# Approximate values from a learned model for real and hypothetical materials

ML-r²SCAN+rVV10 run on Nb10Pd2Au3O20 (P21/m) finished: imaginary dielectric function ε2 (interband only) at 3 eV = 6.14
ML-r2SCAN run on BaThIn4Si2Os2 (Imm2) finished: imaginary dielectric function ε2 (interband only) at 3 eV = 14.8
ML-r2SCAN run on RuCu2 (Cmcm) finished: imaginary dielectric function ε2 (interband only) at 3 eV = 18.1
ML-r²SCAN+rVV10 run on Ti10In2O3 (R3m) finished: imaginary dielectric function ε2 (interband only) at 3 eV = 13.4
ML-r2SCAN run on La2HfCr9 (P-6) finished: imaginary dielectric function ε2 (interband only) at 3 eV = 17.2
ML-r2SCAN run on BaPd3Ge2 (C2/m) finished: imaginary dielectric function ε2 (interband only) at 3 eV = 8.1
ML-r2SCAN run on PrHf3Sc3Zn14Co3 (P1) finished: imaginary dielectric function ε2 (interband only) at 3 eV = 12.9
ML-r2SCAN run on Sc3Zr13 (Amm2) finished: imaginary dielectric function ε2 (interband only) at 3 eV = 14.7
ML-r2SCAN run on YHfZn17 (R3m) finished: imaginary dielectric function ε2 (interband only) at 3 eV = 25.7
ML-r2SCAN run on Sr3Ga11Fe4Pd3 (Immm) finished: imaginary dielectric function ε2 (interband only) at 3 eV = 13.3
ML-r2SCAN run on BaLaRhGe2 (C2/m) finished: imaginary dielectric function ε2 (interband only) at 3 eV = 10.2
ML-r2SCAN run on Ba2Rh2Cu (Immm) finished: imaginary dielectric function ε2 (interband only) at 3 eV = 13.7
ML-r2SCAN run on Hf5Cl6 (P63/mcm) finished: imaginary dielectric function ε2 (interband only) at 3 eV = 7.8
ML-r2SCAN run on LaHfBi4Rh4 (P4/nmm) finished: imaginary dielectric function ε2 (interband only) at 3 eV = 14.0
ML-r2SCAN run on CrFe12Sn3 (Pm-3m) finished: imaginary dielectric function ε2 (interband only) at 3 eV = 13.1
ML-r2SCAN run on MgSnAgIn (P4mm) finished: imaginary dielectric function ε2 (interband only) at 3 eV = 8.5
ML-r2SCAN run on BaAl2Cu2Ge2Pd5 (P-43m) finished: imaginary dielectric function ε2 (interband only) at 3 eV = 9.0
ML-r2SCAN run on TiMn2 (I4/mmm) finished: imaginary dielectric function ε2 (interband only) at 3 eV = 17.6
ML-r2SCAN run on YZn2Sn (Cmcm) finished: imaginary dielectric function ε2 (interband only) at 3 eV = 17.6
ML-r2SCAN run on Y3CoAl3Ge2 (P-62m) finished: imaginary dielectric function ε2 (interband only) at 3 eV = 20.8
ML-r2SCAN run on YAl2RhTa2 (Imma) finished: imaginary dielectric function ε2 (interband only) at 3 eV = 13.8
ML-r2SCAN run on Co4Zn9 (I-43m) finished: imaginary dielectric function ε2 (interband only) at 3 eV = 16.2
ML-r2SCAN run on Ba2Ca3La2In (Pmm2) finished: imaginary dielectric function ε2 (interband only) at 3 eV = 5.14
ML-r2SCAN run on RuIr3Zn2 (P4/mmm) finished: imaginary dielectric function ε2 (interband only) at 3 eV = 16.8